A fitted model's guesses (not calculations)

| formula | space group | method | DD-r2SCANH minimum direct gap minus fundamental gap [eV] |
|---|---|---|---|
| Cu1 Ga5 S7 Se1 | P1, triclinic | ML-DD-r²SCANH with spin-orbit coupling | 0.00 |
| CaNb4O11 | P-3 | ML-DD-r²SCANH | 0.05 |
| Al2 Ge2 O7 | C2/m, monoclinic | ML-DD-r²SCANH with spin-orbit coupling | 0.01 |
| SrGeF₆ (strontium hexafluorogermanate) | R3̄m, rhombohedral | ML-DD-r²SCANH with spin-orbit coupling | 0.00 |
| Na3NO4 | Pnma | ML-DD-r²SCANH | 0.00 |
| AgGaTeSe | Cc | ML-DD-r²SCANH with spin-orbit coupling | 0.00 |
| KCu2VSe4 | Ama2 | ML-DD-r²SCANH with spin-orbit coupling | 0.05 |
| Cd2 Mg2 S3 Te1 | C2, monoclinic | ML-DD-r²SCANH with spin-orbit coupling | 0.00 |